Machine-learning estimates, not calculations

## wurtzite ZnO [P63mc], As_Zn-F_i complex
ML-estimated HSE06 results
binding energy (positive if they attract) (between neutral defects): 2.81 eV

## beta-Si3N4, Nb substituting for Si paired with a Mn interstitial
ML-predicted HSE06 results
remark: shallow levels aren't counted
+1/0 level relative to the VBM: 2.91 eV

## cubic Sc2O3 [Ia-3], 1NN complex of N at a site normally held by O with a single Hf atom replacing Sc
ML-predicted HSE06 results
pair binding energy for a Fermi level at the conduction band's bottom: 0.1 eV

## orthorhombic Si2N2O, Fe interstitial, q = +1
ML-estimated r2SCAN results
kinetic barrier to long-range diffusion: 0.46 eV

## 2H-AlN, silicon in place of one aluminum atom paired with a carbon interstitial
surrogate HSE06 results
binding energy (positive if they attract) (Fermi level at mid-gap): 0.48 eV

## Y2O3 [Ia-3], P on O moving with a neighbouring V_O with charge +1, bixbyite
ML-estimated HSE06 results
migration barrier: 2.05 eV

## HfZrO4 [Pc], substitutional Zn on the Zr sublattice next to a Li_i interstitial, an ordered alloy
ML-estimated HSE06 results
complex binding energy, Zn_Zr(+1) + Li_i(+1) → Zn_Zr–Li_i(+2): 0.55 eV

## θ-Al2O3, Cl on O's site next to F on O's site
ML-predicted HSE06 results
binding energy when E_F lies at the conduction band's bottom: 0.89 eV

## 2H-MoS2 [P63/mmc], substitutional P on the S sublattice next to an O atom at an interstitial site
ML-estimated HSE06 results
pair binding energy at total charge -1: 0.25 eV

## polar orthorhombic HfO2, 1NN complex of Ta on the Hf sublattice with a single Ni interstitial
ML-predicted HSE06 results
remark: shallow levels aren't counted
thermodynamic charge transition level (-3/-4) from the valence band: 5.5 eV

## zinc-blende ZnSe, F on Se's site next to In on Zn's site
ML-predicted HSE06 results
neutral-state association energy: 1.43 eV

## B1 MgO, K on Mg's site next to Li on Mg's site
surrogate HSE06 results
remark: shallow levels aren't counted
transition level for -1/-2 relative to the VBM: 1.56 eV